Estimated by a model fitted to DFT

Compound  Symmetry  Case  Functional  Result
zinc-blende GaSb  -  cobalt-cobalt pair (Co_i–Co_i)  ML-HSE06 hybrid DFT  binding energy (positive if they attract) (between neutral defects) 0.02 eV
wurtzite ZnO  P63mc  La on Zn's site next to Sr on Zn's site  ML-predicted HSE06 hybrid DFT  binding energy (positive if they attract) (La_Zn(+1) + Sr_Zn(0) → La_Zn–Sr_Zn(+1)) -0.01 eV
GaInO4Zn  P2/m  vacancy-cobalt pair (V_O–Co_i), modeled as an ordered alloy  surrogate HSE06 hybrid DFT  binding energy (positive if they attract) (between neutral defects) 0.54 eV
beta-N4Si3  -  silver-zirconium pair (Ag_Si–Zr_Si)  ML-estimated HSE06 hybrid DFT  binding energy (positive if they attract) (Fermi level at the valence band's top) 0.35 eV
monoclinic HfO2  -  beryllium-indium pair (Be_Hf–In_Hf)  ML-estimated HSE06 hybrid DFT  binding energy (positive if they attract) (Be_Hf(+1) + In_Hf(+1) → Be_Hf–In_Hf(+2)) 1.09 eV
wurtzite GaN  P6_3mc  phosphorus-cobalt pair (P_N–Co_i)  estimated HSE06 hybrid DFT  binding energy (positive if they attract) (P_N(0) + Co_i(+2) → P_N–Co_i(+2)) 0.29 eV
diamond cubic Si  -  tin-potassium pair (Sn_Si–K_i)  surrogate HSE06 hybrid DFT  binding energy (positive if they attract) (Fermi level at the conduction band's bottom) 0.1 eV
monoclinic ZrO2  P21/c  Ba on Zr's site next to interstitial H  estimated HSE06 hybrid DFT  binding energy (positive if they attract) (Ba_Zr(+1) + H_i(+1) → Ba_Zr–H_i(+2)) 0.25 eV
4H-CSi  -  indium-carbon pair (In_Si–C_i)  ML-predicted HSE06 hybrid DFT  binding energy (positive if they attract) (In_Si(-1) + C_i(+1) → In_Si–C_i(0)) 0.82 eV
sapphire (Al2O3)  -  beryllium-sodium pair (Be_Al–Na_i)  ML-predicted HSE06 hybrid DFT  binding energy (positive if they attract) (Be_Al(-1) + Na_i(-1) → Be_Al–Na_i(-2)) 0.24 eV
zinc-blende SZn  -  indium-lanthanum pair (In_Zn–La_Zn)  estimated HSE06 hybrid DFT  binding energy (positive if they attract) (between neutral defects) 0.16 eV
monoclinic Ga2O3  -  rhenium-vacancy pair (Re_Ga–V_O)  surrogate HSE06 hybrid DFT  binding energy (positive if they attract) (Re_Ga(+2) + v_O(0) → Re_Ga–v_O(+2)) 0.12 eV
CuAu-I ordered In0.5Ga0.5As  P-4m2  tungsten-yttrium pair (W_Ga–Y_Ga), modeled as an ordered alloy  ML-HSE06 hybrid DFT  binding energy (positive if they attract) (W_Ga(+1) + Y_Ga(0) → W_Ga–Y_Ga(+1)) 0.06 eV
ZB AsGa  -  beryllium-niobium pair (Be_Ga–Nb_Ga)  estimated HSE06 hybrid DFT  binding energy (positive if they attract) (Be_Ga(-1) + Nb_Ga(+2) → Be_Ga–Nb_Ga(+1)) 0.51 eV
diamond (C)  -  titanium-nitrogen pair (Ti_C–N_i)  ML-HSE06 hybrid DFT  binding energy (positive if they attract) (Ti_C(0) + N_i(+1) → Ti_C–N_i(+1)) 1.86 eV
zinc-blende CdTe  F-43m  silver-tellurium pair (Ag_Cd–Te_i)  surrogate HSE06 hybrid DFT  binding energy (positive if they attract) (Ag_Cd(-1) + Te_i(+2) → Ag_Cd–Te_i(+1)) 0.86 eV
Ge-I  -  silicon-tin pair (Si_Ge–Sn_Ge)  ML-estimated HSE06 hybrid DFT  binding energy (positive if they attract) (Si_Ge(0) + Sn_Ge(0) → Si_Ge–Sn_Ge(0)) 0.01 eV
zinc-blende GaP  F-43m  manganese-oxygen pair (Mn_Ga–O_i)  ML-HSE06 hybrid DFT  binding energy (positive if they attract) (Fermi level at the conduction band's bottom) 0.21 eV
tetragonal SrTiO3  I4/mcm  Hf on Sr's site next to interstitial Fe  surrogate HSE06 hybrid DFT  binding energy (positive if they attract) (Hf_Sr(0) + Fe_i(0) → Hf_Sr–Fe_i(0)) 0.35 eV
w-AlN  -  iron-manganese pair (Fe_Al–Mn_Al)  surrogate HSE06 hybrid DFT  binding energy (positive if they attract) (Fe_Al(0) + Mn_Al(+2) → Fe_Al–Mn_Al(+2)) -0.01 eV
h-BN  -  magnesium-molybdenum pair (Mg_B–Mo_B)  ML-estimated HSE06 hybrid DFT  binding energy (positive if they attract) (Mg_B(-1) + Mo_B(0) → Mg_B–Mo_B(-1)) 0.85 eV
B1 MgO  -  phosphorus-iron pair (P_O–Fe_i)  surrogate HSE06 hybrid DFT  binding energy (positive if they attract) (Fermi level at mid-gap) 1.46 eV
cubic InP  F-43m  rhenium-chlorine pair (Re_In–Cl_i)  surrogate HSE06 hybrid DFT  binding energy (positive if they attract) (Re_In(0) + Cl_i(-1) → Re_In–Cl_i(-1)) 0.67 eV
bixbyite In2O3  Ia-3  iron-gallium pair (Fe_In–Ga_In)  ML-HSE06 hybrid DFT  binding energy (positive if they attract) (Fe_In(+1) + Ga_In(+1) → Fe_In–Ga_In(+2)) 0.01 eV
quartz (O2Si)  P3_221  carbon-chromium pair (C_Si–Cr_i)  ML-estimated HSE06 hybrid DFT  binding energy (positive if they attract) (C_Si(0) + Cr_i(+1) → C_Si–Cr_i(+1)) 1.08 eV
hexagonal La2O3  -  indium-yttrium pair (In_La–Y_La)  surrogate HSE06 hybrid DFT  binding energy (positive if they attract) (between neutral defects) 0.13 eV
cubic O3Sc2  Ia-3  lanthanum-nickel pair (La_Sc–Ni_i)  ML-predicted HSE06 hybrid DFT  binding energy (positive if they attract) (La_Sc(0) + Ni_i(+2) → La_Sc–Ni_i(+2)) 0.17 eV